Surrogate-model predictions

{"compound": "orthorhombic VB(010) on a tetragonal MnPt(101) substrate", "method": "surrogate r2SCAN+rVV10", "work per unit area to separate the interface into two free surfaces [J m⁻²]": 4.52}
{"compound": "Fm-3m Co2FeAl(100) on Fd-3m CoAl2O4(100)", "method": "surrogate r2SCAN+rVV10", "remark": "this method failed a lab check: work of separation", "work per unit area to separate the interface into two free surfaces [J m⁻²]": 2.51}
{"compound": "rhombohedral InF₃(01-12) on a hexagonal MgMoN₂(0001) substrate", "method": "surrogate r2SCAN+rVV10", "work per unit area to separate the interface into two free surfaces [J m⁻²]": 2.81}
{"compound": "Fm-3m CoSi2(110) on Pa-3 MgSe2(110)", "method": "surrogate r2SCAN+rVV10", "remark": "this method failed a lab check: work of separation", "work per unit area to separate the interface into two free surfaces [J m⁻²]": 1.5}